Surrogate-model predictions

estimated HSE06 predicts that an interstitial vanadium atom neighboring Al replacing Hf in o-HfO2 (Pca21, orthorhombic) (remark: shallow levels aren't counted) has a transition level above valence band (+2/+1) of 2.99 eV. estimated hybrid DFT (HSE06) predicts that substitutional aluminum next to vanadium in an interstitial position in diamond cubic elemental silicon (Fd-3m, no. 227) (remark: shallow levels aren't counted) has a transition level above valence band (+2/+1) of 0.02 eV.